## orthorhombic Sn$_4$PtIrCa$_2$ (Amm2)
ML-r2SCAN meta-GGA results
formation energy with SOC: -0.67 eV/atom